Estimates for ideal, clean interfaces

Within surrogate r²SCAN+rVV10, a tetragonal HfO2 (001)/CaGa2As2 (10-14) stack is found to have a work of separation W_sep of 0.59 J/m2.

Within surrogate r²SCAN+rVV10, a ScGe (001)/CsCuO (100) stack (remark: this method failed a lab check: work of separation) is found to have a work of separation W_sep of 1.09 J/m2.

Within surrogate r²SCAN+rVV10, Fd-3m NdMg2(100) on R-3m RbSmS2(10-14) (remark: this method failed a lab check: work of separation) is found to have a work of separation W_sep of 1.17 J/m2.

Within surrogate r²SCAN+rVV10, a MgSb2O6 (100)/Si2N2O (010) stack is found to have a work of separation W_sep of 3.18 J/m2.

a Bi2GeO5 (100)/BaCO3 (101) stack was studied in surrogate r²SCAN+rVV10, where its work of separation W_sep equals 0.84 J/m2.

Within surrogate r²SCAN+rVV10, a CaZnF4 (112)/Ag2BaSnS4 (001) stack is found to have a work of separation W_sep of 0.68 J/m2.

a Sr2NI (11-20)/BaO (100) stack was studied in surrogate r²SCAN+rVV10, where its work of separation W_sep equals 0.65 J/m2.

Within surrogate r²SCAN+rVV10, a Te (10-10)/CuGaTe2 (110) stack is found to have a work of separation W_sep of 0.41 J/m2.

Within surrogate r²SCAN+rVV10, a BaO2H2 (001)/Er2O2Se (0001) stack is found to have a work of separation W_sep of 0.93 J/m2.

Within surrogate r²SCAN+rVV10, a Hf2Ge (101)/Au (100) stack is found to have a work of separation W_sep of 3.3 J/m2.

Within surrogate r²SCAN+rVV10, a Zr3Al3C5 (0001)/Co2MnSi (111) stack is found to have a work of separation W_sep of 3.42 J/m2.

Within surrogate r²SCAN+rVV10, a TiAl (001)/Ti2N (111) stack is found to have a work of separation W_sep of 4.83 J/m2.

a ScRh3 (111)/BaMg2Sb2 (0001) stack was studied in surrogate r²SCAN+rVV10 (remark: this method failed a lab check: work of separation), where its work of separation W_sep equals 2.04 J/m2.

a trigonal SiO2 (10-11)/cubic CuI (110) stack was studied in surrogate r²SCAN+rVV10, where its work of separation W_sep equals 0.76 J/m2.

Fm-3m LaMg3(111) on Pm-3m TbHg(110) was studied in surrogate r²SCAN+rVV10, where its work of separation W_sep equals 1.91 J/m2.

a LuS (100)/Cs2TeCl6 (111) stack was studied in surrogate r²SCAN+rVV10 (remark: this method failed a lab check: work of separation), where its work of separation W_sep equals 1.26 J/m2.

a BaSrTi2O6 (110) [perovskite (100)]/Ar (100) stack was studied in surrogate r²SCAN+rVV10, where its work of separation W_sep equals 0.16 J/m2.

Within surrogate r²SCAN+rVV10, a Ta (111)/TaIr3 (111) stack is found to have a work of separation W_sep of 4.86 J/m2.

an AlTi4N3 (0001)/Rb2Se (110) stack was studied in surrogate r²SCAN+rVV10 (remark: this method failed a lab check: work of separation), where its work of separation W_sep equals 1.03 J/m2.

Within surrogate r²SCAN+rVV10, a Ta2C (10-10)/TaN (10-11) (P-6m2) stack is found to have a work of separation W_sep of 4.83 J/m2.

a TaSb2 (20-1)/Nb (100) stack was studied in surrogate r²SCAN+rVV10, where its work of separation W_sep equals 2.79 J/m2.

the Cd (0001)/YTaO4 (010) interface was studied in surrogate r²SCAN+rVV10 (remark: this method failed a lab check: a work of adhesion's change between two substrates), where its work of separation W_sep equals 0.5 J/m2.

Within surrogate r²SCAN+rVV10, the Pb (001)/WB (112) interface (remark: this method has passed no lab check, and failed one on pairs that react) is found to have a work of separation W_sep of 1.56 J/m2.

an AgIn5Se8 (001)/rhombohedral CuAlO2 (01-12) stack was studied in surrogate r²SCAN+rVV10, where its work of separation W_sep equals 0.46 J/m2.

F-43m AlP(111)B on P42/mnm TiO2(100) was studied in surrogate r²SCAN+rVV10, where its work of separation W_sep equals 0.57 J/m2.

Within surrogate r²SCAN+rVV10, a fcc Co (111)/Hf3Si2 (100) stack is found to have a work of separation W_sep of 3.7 J/m2.

a Cu3Al (001)/MgSiN2 (120) stack was studied in surrogate r²SCAN+rVV10 (remark: this method failed a lab check: work of separation), where its work of separation W_sep equals 2.45 J/m2.

the AgMg (110)/SnO2-ended BaSnO3 (001) interface was studied in surrogate r²SCAN+rVV10 (remark: this method failed a lab check: a work of adhesion's change between two substrates), where its work of separation W_sep equals 2.07 J/m2.

a Tc (10-10)/CoPt (100) stack was studied in surrogate r²SCAN+rVV10, where its work of separation W_sep equals 4.94 J/m2.

Fm-3m KBr(100) on P-3m1 SrMg2Sb2(10-11) was studied in surrogate r²SCAN+rVV10, where its work of separation W_sep equals 0.41 J/m2.

Within surrogate r²SCAN+rVV10, a BaAg5 (0001)/Ta2Si (112) stack is found to have a work of separation W_sep of 2.54 J/m2.

a Nb3Al2C (110)/ScAlO3 (100) stack was studied in surrogate r²SCAN+rVV10 (remark: this method failed a lab check: work of separation), where its work of separation W_sep equals 1.94 J/m2.